Learned estimates of DFT results for known or invented materials (not calculations).

Formula & Symmetry & System & Method & Remark & Result \\
\hline
BeLi$_2$I$_4$ & #62 & - & ML-r2SCAN+rVV10 & - & energy of formation -1.1 eV/atom \\
fischesserite AuAg$_3$Se$_2$ & - & - & ML-r2SCAN & - & hole mass 0.9 m_e \\
In$_2$O$_3$-Ga$_2$O$_3$-SnO$_2$-Al$_2$O$_3$ glass (21.4 mol% SnO$_2$, 15.2 mol% Ga$_2$O$_3$ and 2.7 mol% Al$_2$O$_3$, balance In$_2$O$_3$) & - & - & ML-r2SCAN+rVV10 & a learned potential made the glass & density 6.5 g/cm³ \\
Mn3Nb2VPt18 & I-42d & (211) surface & ML-r2SCAN & - & work function 4.9 eV \\
Pd$_{10}$Cu$_7$Zn$_7$ & #187 & - & ML-r2SCAN & - & energy of formation -0.3 eV/atom \\
α-Ga(100) on an orthorhombic AgCuS(110) substrate & - & - & ML-r2SCAN+rVV10 with HSE06 band edges & this method failed a lab check & electron barrier 0.7 eV \\
OsAgSr$_3$O$_6$ & #167 & - & ML-HSE06 & - & predicted band gap 2.6 eV \\
amorphous Si58Li29Al13 oxide & - & - & ML-r2SCAN & a learned potential made the glass & static dielectric constant 5.5 \\
InBiF6 & P4122 & (110) surface & ML-r2SCAN+U & - & ionization energy 8.6 eV \\
Sn$_3$RuTi$_5$ & #193 & - & ML-r2SCAN & - & energy of formation -0.4 eV/atom \\
Mg$_2$Ti$_3$O$_2$(0001) surface & #166 & - & an ML model of the study of adsorption in HSE06+D4 (starting from r2SCAN's structures) & - & adsorption energy of O by HSE06+D4 -1.9 eV \\
La3NiCu3 & C2/m & - & ML-r2SCAN & - & energy of formation -0.2 eV/atom \\
P-3m1 Pr2O3(0001) on Fm-3m LiF(100), fit 2 & - & - & ML-r2SCAN+rVV10 with HSE06 band edges & 4f levels left out & valence offset (film less substrate) 3.1 eV \\
WPb$_3$O$_6$ & #148 & - & ML-HSE06 & - & predicted band gap 3.0 eV \\
W$_4$O$_{21}$P$_4$ & #1 & - & ML-r2SCAN & - & bulk modulus 60 GPa \\
platinum & - & dilute limit of Hf doping & ML-r2SCAN & - & heat of solution from its element -4.5 eV \\